formula & space group & case & theory & remark & (0/+1) thermodynamic transition level above the valence band edge [eV] \\
\hline
KF & Fm-3m & F vacancy & ML-r2SCAN with HSE06 band edges & further charges may be stable & 6.2 \\
triclinic HfMg4Zr3Ti4O20 & P1, no. 1 & Nb-on-Ti substitution & ML-DFT-HSE06 & further charges may be stable & 4.1 \\